Estimated by a model fitted to DFT

Formula & Method & Remark & W_sep [J/m2] \\
\hline
NiSi2(110)/SrBi2Ta2O9(100) & estimated r2SCAN+rVV10 & this method failed a lab check: work of separation & 1.59 \\
FePt(001)/SrTiO3(110) & estimated r2SCAN+rVV10 & this method failed a lab check: work of separation & 1.65 \\
TiAl(001)/Ho2O2Se(0001) & estimated r2SCAN+rVV10 & this method failed a lab check: work of separation & 2.32 \\
Sc2C(01-11)/NaLuS2(10-14) & estimated r2SCAN+rVV10 & this method failed a lab check: work of separation & 0.89 \\
P-3m1 Co2AlSi2(0001) on P-3m1 Sb2Te(0001) & estimated r2SCAN+rVV10 & - & 0.69 \\
I4/mcm Nb5Si3(100) on Pm-3m YAg(110) & estimated r2SCAN+rVV10 & - & 2.77 \\
Fd-3m Si(110) on P-4m2 AlInP2(100) [zincblende (110)] & estimated r2SCAN+rVV10 & - & 2.54 \\
Pnma GdGaO3(100) on R-3m SrCN2(01-12) & estimated r2SCAN+rVV10 & - & 1.65 \\
Ru7B3(11-20)/Th(111) & estimated r2SCAN+rVV10 & - & 4.68 \\
YOF(0001)/ScAl3C3(0001) & estimated r2SCAN+rVV10 & - & 1.11 \\
HoHg(100)/ZrRh3(100) & estimated r2SCAN+rVV10 & - & 4.2 \\
Ru(10-10)/polar orthorhombic ZrO2(100) & estimated r2SCAN+rVV10 & this method failed a lab check: work of separation & 1.75 \\
P6/mmm TaB2(0001) on Ibam Ti6Ge5(110) & estimated r2SCAN+rVV10 & - & 4.67 \\
Ni3P(101)/Hf(0001) & estimated r2SCAN+rVV10 & - & 4.7 \\
NdMg2(111)/MgPd(100) & estimated r2SCAN+rVV10 & - & 2.87 \\
O-terminated PdCoO2(0001) covered by Cr(110) & estimated r2SCAN+rVV10 & this method has passed no lab check, and failed one on pairs that react & 4.75 \\
P4/mmm TaRu(101) on P-31m CdAs2O6(10-11) & estimated r2SCAN+rVV10 & this method failed a lab check: work of separation & 3.37 \\
KTaO3(110) covered by Ca(001) & estimated r2SCAN+rVV10 & this method failed a lab check: a work of adhesion's change between two substrates & 1.44 \\
NbRh3(110)/MoC(11-20) & estimated r2SCAN+rVV10 & - & 4.7 \\
AuSn(10-10)/TiRu(111) & estimated r2SCAN+rVV10 & - & 3.46 \\
Nb2C(011)/MgAu(111) & estimated r2SCAN+rVV10 & - & 2.4 \\
YB4(100)/Ti2AlC(0001) & estimated r2SCAN+rVV10 & - & 3.12 \\
SrBiO3(010)/ZnAl2O4(110) & estimated r2SCAN+rVV10 & - & 2.6 \\
N-terminated Ta2N(−12−11) covered by CuPd(110) & estimated r2SCAN+rVV10 & this method has passed no lab check, and failed one on pairs that react & 3.37 \\